ML estimates for known or invented materials:

Formula	Symmetry	System	Method	Remark	Result
K4B2PtS22	C2/m	-	ML-r2SCAN and r2SCAN+rVV10	-	electronic permittivity 4.49
TiFeTeO6	P-31c	-	ML-r2SCAN+U	-	formation energy -1.97 eV per atom
Pd3Mg2Sc3	C2	-	ML-DFT (r2SCAN)	-	plasma frequency 2.91 eV
1L HfS2/TaC(100)	-	-	ML-r2SCAN+rVV10 with HSE06 band edges	this method failed a lab check	electron barrier 0.25 eV
Y2Ca2Te5	P-3m1	-	ML-G0W0 with spin-orbit coupling	-	estimated band gap 2.11 eV
MnNd4OS6	P63mc	-	ML-r2SCAN and PBEsol+U	-	electronic permittivity 7.74
Ca2SiTe2Se2	P21/m	Va_Si defect	ML-hybrid DFT (HSE06)	further charges may be stable	transition level above valence band (+1/0) 0.49 eV
amorphous silicon lanthanum oxynitride (La/(Si+La) = 0.1, N/(N+O) = 0.2)	-	-	ML-DFT (r2SCAN)	a learned potential made the glass	estimated gap with tail states 3.54 eV
Ag3PtLa4	Pmm2	-	ML-hybrid DFT (HSE06)	-	estimated band gap 0.00 eV
amorphous gallium boron oxynitride (B/(Ga+B) = 0.13, N/(N+O) = 0.27)	-	-	ML-DFT (r2SCAN)	a learned potential made the glass	static dielectric constant 11.2
Ba2AlSbTe5	Cmc21	(100) surface, from the bulk band edges	ML-hybrid DFT (HSE06)	-	ionization potential 4.73 eV
Sn3Ir2CoLa3	P-62m	Va_La migration, path: the easiest	ML-r2SCAN on a learned potential's paths	-	migration barrier 1.74 eV
TiMgO3	Cmcm	-	ML-DFT (r2SCAN)	-	electronic permittivity 5.16
amorphous silicon magnesium titanium oxynitride (Mg/(Si+Mg+Ti) = 0.21, Ti/(Si+Mg+Ti) = 0.06, N/(N+O) = 0.31)	-	-	an ML model of a learned potential	-	density 2.68 g/cm³
(331) NiYbC2 surface	Fm-3m	-	ML-DFT (r2SCAN)	-	surface energy 1.48 J/m²
amorphous Zr0.69Ca0.31O1.69	-	-	ML-r2SCAN with HSE06's shift	a learned potential made the glass; this method failed a lab check	estimated Tauc gap 5.25 eV
Au(111) on CaS(100)	-	-	ML-r2SCAN+rVV10 with HSE06 band edges	this method failed a lab check	electron barrier 1.53 eV
CuPd(110) on CaTiO3(001) (orthorhombic perovskite structure)	-	-	ML-r2SCAN+rVV10 with HSE06 band edges	-	electron barrier 0.56 eV
Pt2Al2O7	Ccc2	-	ML-DFT (r2SCAN)	-	hole mass 2.61 m_e
SnPt2Y6	Immm	-	ML-PBEsol + SOC	-	resistivity at 300 K 209 μΩ cm
Ba3GeSe	Pnma	-	ML-r2SCAN and r2SCAN+rVV10	-	static dielectric constant 23.5
Gd3NbO7(010) deposited on SnO(001)	-	-	ML-r2SCAN+rVV10 with HSE06 band edges	4f levels left out	valence offset (film less substrate) -2.54 eV
Pt3Sn(111) on Ca-terminated CaTiO3(010)	-	-	ML-r2SCAN+rVV10 with HSE06 band edges	-	electron barrier 1.45 eV
1L HfSe2/TiTe2	-	-	ML-r2SCAN+rVV10	-	unrelaxed work of separation 0.26 J/m²
Sc2Pt on H-terminated diamond(110)	-	-	ML-r2SCAN with HSE06 band edges	this method failed a lab check	electron barrier 4.61 eV
amorphous Cu0.41Si0.3Ti0.21Zr0.08	-	-	ML-DFT (r2SCAN)	a learned potential made the glass	density 6.08 g/cm³
Fe2ScAs	Fm-3m	-	ML-DFT (r2SCAN)	-	resistivity at 300 K 36.8 μΩ cm
In0.4375Al0.3125Ga0.25As/Al0.375Ga0.625Sb on InP(110)	-	-	ML-HSE06 + SOC	this method failed a lab check	hole barrier from the first layer into the second -0.91 eV
Cd2Si9Te20	P-42m	(110) surface	ML-DFT (r2SCAN)	-	ionization potential 5.19 eV
Ni3Si(100) on Li2Se(110)	-	-	ML-r2SCAN+rVV10 with HSE06 band edges	this method failed a lab check	electron barrier 1.07 eV
Ta5C4N	Pbcm	-	ML-DFT (r2SCAN)	-	formation energy -0.80 eV per atom
Th6Li2O13	C2/m	-	ML-r2SCANh	without LO-TO splitting	highest zone-center phonon frequency 672 cm⁻¹